Neural-network predictions for known or invented materials.

When amorphous Si21Te20S59 is calculated with an ML model of a learned potential, the density is 2.6 g/cm³. We ran an ML model of a learned potential on amorphous Ge11Si24Se46S19 and found that its density is 2.9 g/cm³. We ran an ML model of a learned potential on amorphous Si0.86La0.1Al0.04O1.734N0.131 and found that its density is 2.7 g/cm³. When amorphous 83.7SiO2·9.3La2O3·7Y2O3 is calculated with an ML model of a learned potential, the density is 3.3 g/cm³.